# Approximate values from a learned model for real and hypothetical materials (not calculations)

compound; symmetry; theory; work function [eV]
FeSc8Y2(101) surface; P4/mmm; ML-r²SCAN; 3.13